Estimates, from a fitted model

For each compound: ML-estimated formation energy [eV/atom]; ML-estimated average atomic volume [Å³]; ML-estimated bulk modulus [GPa]
ZrSiTe2Se2, -0.8 27.3 29
Mg$_{10}$LaCa$_2$Sb$_8$P, -0.72 27.1 44
Sc$_4$N$_2$S$_3$, -2.2 17.27 90
CoH$_2$SeO$_5$, -1.0 10.68 47
AgCO [R3m, No. 160], -0.30 13.83 47
Ti$_{1.22}$V$_{0.78}$O$_3$, -3.0 10.34 190
Sn$_{0.85}$Al$_{0.15}$O$_2$, -2.1 11.36 220
BaK2O2, -1.9 21.8 40
V$_{0.2385}$Nb$_{4.5315}$Te$_4$, -0.46 22.0 80
GdPbO3 [Pnma], -2.5 14.92 120
Ru$_2$La$_3$, -0.28 26.2 58
Sr$_5$O$_3$, -2.2 29.0 37
Ca4Ga6SO16, -2.6 14.25 80
CsLi2H7W2O11, -1.7 12.34 25
Ga$_2$VMg$_3$, -0.18 18.31 68
F3P, -2.4 17.53 5.1
Cd$_4$Ca$_5$, -0.31 30.5 33
CdGa, -0.01 20.0 55
Ga$_2$Ni$_3$, -0.39 12.09 160
AuIn, -0.25 21.0 80
Hg$_3$Na$_2$As$_4$O$_{14}$, -1.3 13.49 72
In$_7$O$_{10}$ [R32, No. 155], -1.9 12.81 180
V$_3$Y$_2$N$_7$, -1.2 12.08 150
BaRbCl$_3$ [Pnma, No. 62], -2.7 34.4 21
AgNaSe, -0.68 21.8 41
LiNd, -0.01 28.6 25
Tl$_3$BaSiTe$_3$F$_{21}$, -2.5 17.04 21
AlH$_2$, 0.00 11.37 22
LiTlS, -0.8 22.1 21
Cu7Se4, -0.19 17.04 79
NaK$_2$IO, -1.5 26.7 24
Cu$_3$In$_7$, -0.06 20.4 69